# Approximate values from a learned model for real and hypothetical materials

ML-r2SCAN meta-GGA gives VNi2Ga on top of Si(001), with Au segregated at the interface an interface energy of 0.3 J/m².
ML-r²SCAN+rVV10 predicts that Hf11N12 in P-1 has a shear modulus of 177 GPa.
ML-HSE06+SOC predicts that Al0.5625Ga0.4375As0.6875P0.3125/Si0.125Ge0.875 on ZnSe(110) (remark: this method failed a lab check) has an electron barrier from the first layer into the second of -0.2 eV.
ML-r²SCAN+rVV10 predicts that a cubic ZrN(100)/hexagonal Ti5Si3(10-10) junction (remark: this method failed a lab check) has a work of separation of 2.9 J/m².
ML-r²SCAN+rVV10 predicts that the (100) surface of Y2Se3 in Pnma (from the bulk band edges) has an ionization energy of 5.8 eV.
ML-GW (G₀W₀@r²SCAN) predicts that trigonal Ga5In3O14Pd in P321 has a predicted band gap of 3.5 eV.
ML-r²SCAN+U predicts that monoclinic CoF5Sr(1 1 -1) in C2/c (from the bulk band edges) has an ionization energy of 8.2 eV.
ML-r²SCAN+rVV10 gives NiAl(110) on a WO3(001) substrate (remark: this method failed a lab check) a work of separation of 0.9 J/m².
ML-HSE06+D3 predicts that trigonal HgPt17Se36 in P-3m1 has a predicted band gap of 0.0 eV.
ML-r²SCAN+rVV10 with HSE06 band edges gives N on Se's site in InGeSe in R-3m (remark: further charges may be stable) a transition level above valence band (0/-1) of 0.0 eV.
an ML model of a learned potential predicts that amorphous Si67Ta29Y4 oxide has a density of 3.7 g/cm³.
ML-r²SCAN+rVV10 predicts that K3Ba2Pb4Br15 in P21/c has a bulk modulus of 21 GPa.